These calculated values have been blurred a little, so none is exact

According to approximate HSE06, one Mg atom in place of a host Hf atom adjacent to Al substituting for Zr in Hf0.5Zr0.5O2 in hafnia's polar orthorhombic form, with Hf and Zr in alternate (001) planes (remark: the host may rearrange around Al_Zr–Mg_Hf(-1); Al_Zr–Mg_Hf can rearrange into a lower defect) has an energy of the -1/-3 transition above the valence band top of 1.42 eV.

At the approximate HSE06 level, a vanadium dopant on a Si site adjacent to a Mg dopant on a Si site in 4H-SiC shows a transition level ε(+1/0) measured from the VBM of 0.33 eV.

At the approximate HSE06 level, Y in place of one Hf atom beside a F atom occupying an O site in HfO2 (space group Pca21) shows a +1/0 level relative to the VBM of 0.39 eV.

According to approximate HSE06, a vacancy of Al next to a vacancy of O in α-Al2O3 (remark: the host may rearrange around v_Al–v_O(-3)) has a ε(-2/-3) above the valence band maximum of 5.17 eV.